At the ML-r2SCAN with HSE06's shift level, amorphous Si51B23Ba14La12 oxide (remark: a learned potential made the glass; this method failed a lab check) shows an estimated Tauc gap of 6.55 eV.